# A fitted model's guesses for materials that may not exist (not first-principles results)

Formula & Symmetry & Method & A$_U$ \\
\hline
Ti$_3$Mn$_6$Fe$_2$NiO$_{16}$ & Pmm2 & ML-r2SCAN+U & 0.34 \\
TlAcMo$_2$O$_8$ & P4/nnc & ML-DFT-r2SCAN & 0.38 \\
Be20CuPoSbS21 & P1 & ML-r2SCAN+rVV10 & 0.255 \\
WCrVO & P4/nmm & ML-DFT-r2SCAN & 0.69 \\
LaPuO$_3$ & C2/m & ML-DFT-r2SCAN & 0.91 \\
potassium strontium phosphate (KSrPO$_4$) & Pnma & ML-DFT-r2SCAN & 0.29 \\
Sc$_2$MgNi & P4/mmm & ML-DFT-r2SCAN & 0.84 \\
ScWSi & I4/mmm & ML-DFT-r2SCAN & 3.6 \\
Sn2SSe3 & P-3m1 & ML-r2SCAN+rVV10 & 4.0 \\
La$_4$PdO$_3$ & Cmmm & ML-DFT-r2SCAN & 0.46 \\
Ba2Au2Pd6Ge3 & I4mm & ML-DFT-r2SCAN & 1.10 \\
Tb(AsO$_3$)$_3$ & P2$_1$/c & ML-r2SCAN+rVV10 & 1.09 \\
RhMo$_3$S$_8$ & P$\bar{6}$m2 & ML-r2SCAN+rVV10 & 6.5 \\
CsMg(GeN)$_2$Cl & I4/mmm & ML-DFT-r2SCAN & 2.63 \\
YLaMn$_8$C$_2$ & P6/mmm & ML-DFT-r2SCAN & 0.058 \\
TiIr$_5$As & P4/mmm & ML-DFT-r2SCAN & 0.31 \\
SrCaPdGa & R3m & ML-r2SCAN+rVV10 & 3.2 \\
Gd$_5$In$_4$Al & P4/mmm & ML-DFT-r2SCAN & 4.1 \\
C10H18BiO9 & P-1 & ML-r2SCAN+rVV10 & 3.1 \\
GaLaN$_2$ & Ccce & ML-DFT-r2SCAN & 0.81 \\
SrY$_3$Mg$_8$ & P3m1 & ML-DFT-r2SCAN & 0.071 \\
La$_2$Pd$_8$Ga & Amm2 & ML-DFT-r2SCAN & 0.30 \\
BeSe$_2$ & Pa$\bar{3}$ & ML-r2SCAN+rVV10 & 0.181 \\
TiW$_6$V$_5$ & Immm & ML-DFT-r2SCAN & 0.52 \\